LuF3 (Cmcm), Mg on Lu's site by ML-HSE (remark: further charges may be stable) => trap level E_t − E_v (-/0) 1.33 eV
a-Al32.6Mg9.2O58.2 by ML-HSE (remark: a learned potential made the glass) => estimated electronic band gap taking tail states into account 4.98 eV
antimony (#166), isolated Nb solute atom by ML-r2SCAN+rVV10 => heat of solution ΔH_sol from the pure element 1.64 eV
TiSi (001) [Pnma] on top of BeO (11-20) [P6_3mc] by ML-r2SCAN+rVV10 with HSE06 band edges (remark: this method failed a lab check) => n-type Schottky barrier 4.64 eV
NpFe2Ni2S7 (#69), neutral Fe vacancy (V_Fe), in the iron-rich limit by ML-r²SCAN => E_form 2.10 eV
GdLuCo2O6 (#160) by ML-HSE => estimated bandgap energy 3.16 eV
Nb16O7N (#217) by ML-r²SCAN => K_0 243 GPa
CaGa4Pd (P6/mmm) by ML-r²SCAN => heat of formation -0.47 eV/atom
crystalline PtBaN2 deposited on a-HfO2 by ML-r²SCAN (remark: a learned potential made the glass) => W_sep (unrelaxed) 1.92 J m-2
Ti-doped Mo at 600 K by ML-r²SCAN => free energy change per solute atom on segregation from the bulk to grain boundaries -0.10 eV
interface of In0.875Al0.0625Ga0.0625As with GaSb on a (001) In0.125Al0.875Sb substrate by ML-HSE06 + SOC (remark: this method failed a lab check) => conduction band offset (second layer relative to the first layer) 0.73 eV
ordered Ge0.125Sn0.875O2 (#152) by ML-r²SCAN => average lattice thermal conductivity κ_L at room temperature without isotope scattering (Boltzmann transport equation, r2SCAN) 5.3 W/(m·K)
interface of InGaAs (In fraction 0.9375) with InAlSb (In fraction 0.5625) on a (001) GaSb substrate by ML-HSE06 + SOC (remark: this method failed a lab check) => conduction band offset (second layer relative to the first layer) 1.26 eV
a-P–Ti–Ga–O–N (23.6 at.% P, 6.3 at.% Ti, 5.3 at.% Ga, 35 at.% O and 29.8 at.% N) by ML-r2SCAN+rVV10 (remark: a learned potential made the glass) => modulus of elasticity in tension 115 GPa
LaCoSi3 (#12), neutral La vacancy (V_La), in the lanthanum-rich limit by ML-r²SCAN => E_form 4.31 eV
I4/m Ga2Te5(100) on R-3m CuInO2(01-12) by ML-r2SCAN+rVV10 with HSE06 band edges => valence band offset (film relative to the substrate) -0.23 eV
Ca (001)/orthorhombic perovskite-structured SrHfO3 (001) interface by ML-r2SCAN+rVV10 with HSE06 band edges => n-type Schottky barrier 0.79 eV
NbOIBr (#5) by ML-HSE => estimated bandgap energy 1.69 eV
Np2Cu3Ag9S10 (P1) by ML-r²SCAN => static dielectric constant ε_0 16.4
VNiPd2As2 (#26) by ML-r²SCAN => G 45.2 GPa
Sc6GeAs3S2 (#12) by ML-r2SCAN+rVV10 => estimated bandgap energy 0.00 eV
KV5Se8 (#8), Se vacancy (Vac_Se), under the most favorable growth conditions for the defect by ML-r2SCAN+rVV10 with HSE06 band edges (remark: further charges may be stable) => E_form (E_F at midgap) 1.34 eV
PtSb on amorphous ZrO2 by ML-r²SCAN (remark: a learned potential made the glass) => W_sep (unrelaxed) 0.20 J m-2